Surrogate-model predictions

| crystal | functional | remark | work of separation [J/m²] |
|---|---|---|---|
| R3m NiS(11-20) on I-42d ZnSiAs2(110) | estimated r2SCAN+rVV10 | this method failed a lab check: work of separation | 1.13 |
| orthorhombic ScGe(111) covered by MAX-phase Ti2GaN(10-10) | estimated r2SCAN+rVV10 | - | 1.43 |
| matlockite-type BaHCl(001) covered by body-centered cubic Na(111) | estimated r2SCAN+rVV10 | this method failed a lab check: work of separation | 0.16 |
| B2 YbIn(111) covered by cubic HfRu(111) | estimated r2SCAN+rVV10 | - | 3.44 |
| polar orthorhombic ZrO2(110) covered by rhombohedral BaTiF6(01-12) | estimated r2SCAN+rVV10 | - | 1.5 |
| Co(0001) deposited on CuAl2-structured W2B(101) | estimated r2SCAN+rVV10 | this method has passed no lab check, and failed one on pairs that react | 5.01 |
| F-43m GaSb(110) on I4/mmm Ba2PbO4(112) | estimated r2SCAN+rVV10 | - | 1.4 |
| Sr(001) deposited on orthorhombic perovskite-structured SrSnO3(001) | estimated r2SCAN+rVV10 | this method failed a lab check: a work of adhesion's change between two substrates | 2.4 |
| Nowotny–Juza LiZnP(110) covered by L12 ThRh3(110) | estimated r2SCAN+rVV10 | this method failed a lab check: work of separation | 3.17 |
| orthorhombic ScGe(010) covered by D03 LaMg3(110) | estimated r2SCAN+rVV10 | - | 1.49 |
| tetragonal Bi2O2Se(103) covered by orthorhombic Sr2Ta2O7(010) | estimated r2SCAN+rVV10 | - | 0.63 |
| tetragonal Sn(110) covered by tetragonal Zr2Si(101) | estimated r2SCAN+rVV10 | - | 2.64 |